Machine-learning estimates for materials that may not exist.

ML-r2SCAN run on amorphous SiO2/HfO2 with a dipole layer of Bi oxide (3.6×10¹⁴ cations/cm²) (remark: a learned potential made the glass; this method failed a lab check; the HfO2 is largely crystalline) finished: threshold shift = -0.72 V
ML-r2SCAN run on Cu5Ag6Pt4Au5 in C2/m finished: mean linear thermal expansion at 300 K = 15 ppm/K
ML-r²SCAN+rVV10 run on Zn3W8Se16 in P-3m1, neutral V_Se, Se-rich finished: formation energy = 3.4 eV
ML-r2SCAN run on Mo2N in Pbcn finished: phonon-limited resistivity at 300 K = 41 μΩ cm
ML-r2SCAN run on amorphous Si–Sr–O–N (31.4 at.% Si, 6.9 at.% Sr, 45.7 at.% O and 16 at.% N) (remark: a learned potential made the glass) finished: static dielectric constant = 7.0
ML-r2SCAN run on SrZn2GaGe in I4mm finished: shear modulus = 44 GPa
ML-r²SCAN+U run on SrV2Cr2WO13 in R3m finished: predicted band gap = 0.5 eV
ML-r2SCAN run on Y3O4F in R-3m finished: shear modulus = 58 GPa
an ML model of a dielectric-dependent hybrid + SOC run on β-Ga2O3/β-Al0.25In0.5Ga1.25O3 heterojunction, strained to β-Al1.25In0.5Ga0.25O3 (010) (remark: this method failed a lab check) finished: hole barrier from the first layer into the second = -0.1 eV
ML-r²SCAN+rVV10 run on YSb in Fm-3m finished: plasma frequency = 2.2 eV
ML-r²SCAN+rVV10 run on DyGaI3Br in P21/c finished: electron effective mass = 1.2 electron masses
ML-r²SCAN+rVV10 run on amorphous Si33.17K0.34O66.5 (remark: a learned potential made the glass) finished: Young's modulus = 66 GPa
ML-HSE06 run on Mg2HfO4 in C2/m, Al_Hf (remark: further charges may be stable) finished: transition level above valence band (0/-1) = 1.1 eV
ML-r2SCAN run on V4Cr8Mo3Os3 in P4/nmm finished: shear modulus = 124 GPa
ML-r2SCAN run on BaLaAg2 in Cmm2 finished: formation energy = -0.2 eV per atom
ML-r²SCAN with HSE06 band edges run on BaGe2P2 in P42mc, Te_P (remark: further charges may be stable) finished: transition level above valence band (+1/0) = 1.2 eV
ML-r²SCAN+rVV10 run on Cu3CdSbS5 in P21 (remark: without LO-TO splitting) finished: highest zone-center phonon = 350 cm⁻¹
ML-r²SCAN+rVV10 run on amorphous Ge30As37Sb12Se21 (remark: a learned potential made the glass) finished: formation energy = 0.0 eV/atom
ML-r²SCAN+rVV10 run on PdAl2(101) surface in Pnnm finished: work function = 4.5 eV
ML-r2SCAN run on MgNiPb6O8 in F-43m finished: formation energy = -1.3 eV per atom
ML-r2SCAN run on Ag7Zn2 in P-62m finished: plasma frequency = 7.8 eV
ML-r²SCAN+U run on NiSeO4 in P21/c, neutral V_O, O-rich finished: formation energy = 1.4 eV
ML-r2SCAN run on Nb2Se3 on AlN(0001) finished: interface energy = 2.0 J/m²
ML-r2SCAN run on Nb4AlC2As in P-6m2 finished: shear modulus = 123 GPa
ML-r²SCAN with hybrid band edges run on a-La0.8In0.2O1.5/4H-SiC insulator-semiconductor interface (remark: a learned potential made the glass; this method failed a lab check) finished: electron barrier = -0.5 eV
ML-r2SCAN run on Ca15Nb9PtO36F6 in P2 (remark: without LO-TO splitting) finished: highest zone-center phonon = 840 cm⁻¹
ML-r2SCAN run on Sr32Cd24Pd7Pt in Amm2 finished: phonon-limited resistivity at 300 K = 74 μΩ cm
ML-r²SCAN+rVV10, quasi-harmonic to first order run on MgSnAsP in P1 finished: mean linear thermal expansion at 300 K by r2SCAN = 4 10⁻⁶/K
ML-r²SCAN+U run on La3TlV2O9 in P21/c finished: formation energy = -3.0 eV per atom
ML-r²SCAN+rVV10 with HSE06 band edges run on monolayer BiOCl contacted by Y(0001) (remark: this method failed a lab check) finished: electron barrier = 0.3 eV
ML-r²SCAN+rVV10 run on Si3N4(11-20) [P63/m]/W5Si3(100) [I4/mcm] stack (remark: this method failed a lab check) finished: work of separation = 2.7 J/m²
ML-r²SCAN+rVV10 run on Sm(0001) [P63/mmc]/BaTi2O5(10-1) [C2] stack (remark: this method failed a lab check) finished: work of separation = 2.5 J/m²